{"compound": "GaIn3As4", "space_group": "P-43m", "system": "In migration by the vacancy mechanism, charge: 3, path: the easiest", "method": "ML-HSE06 on a learned potential's paths", "migration barrier [eV]": 1.7}
{"compound": "Ba3Fe2O6", "space_group": "No. 64", "system": "O vacancy diffusion, ion charge: -2, path: the easiest", "method": "ML-HSE06 on a learned potential's paths", "migration barrier [eV]": 0.7}
{"compound": "Ca2Si7O16", "space_group": "No. 117", "system": "Ca vacancy diffusion, ion charge: 2, path: the easiest", "method": "ML-HSE06 on a learned potential's paths", "migration barrier [eV]": 1.7}
{"compound": "GdAlO3", "space_group": "No. 62", "system": "Gd vacancy diffusion, ion charge: 3, path: the easiest", "method": "ML-r2SCAN+U on a learned potential's paths", "migration barrier [eV]": 4.5}
{"compound": "Al21Ga2B6", "space_group": "No. 225", "system": "Al vacancy diffusion, path: the easiest", "method": "ML-r2SCAN on a learned potential's paths", "migration barrier [eV]": 0.7}
{"compound": "TaO(AsO4)", "space_group": "No. 5", "system": "Ta vacancy diffusion, ion charge: 2, path: the easiest", "method": "ML-HSE06 on a learned potential's paths", "migration barrier [eV]": 2.7}
{"compound": "Ni5W2F12", "space_group": "C2", "system": "Ni migration by the vacancy mechanism, charge: 3, path: the easiest", "method": "ML-HSE06 on a learned potential's paths", "migration barrier [eV]": 1.1}
{"compound": "Zn2Si", "space_group": "No. 62", "system": "Zn interstitial migration, path: the easiest", "method": "ML-r2SCAN on a learned potential's paths", "migration barrier [eV]": 0.1}
{"compound": "BaHfTe2", "space_group": "No. 6", "system": "Hf interstitial migration, path: the easiest", "method": "ML-r2SCAN+rVV10 on a learned potential's paths", "migration barrier [eV]": 1.0}
{"compound": "Sc3Se2S", "space_group": "No. 71", "system": "Sc vacancy diffusion, path: the easiest", "method": "ML-r2SCAN on a learned potential's paths", "migration barrier [eV]": 1.3}
{"compound": "CrReO4", "space_group": "P2/c", "system": "Re migration by the vacancy mechanism, charge: 3, path: the easiest", "method": "ML-r2SCAN on a learned potential's paths", "migration barrier [eV]": 3.2}
{"compound": "BiMg2O2(PO4)", "space_group": "No. 62", "system": "Mg vacancy diffusion, ion charge: 2, path: the easiest", "method": "ML-r2SCAN on a learned potential's paths", "migration barrier [eV]": 1.9}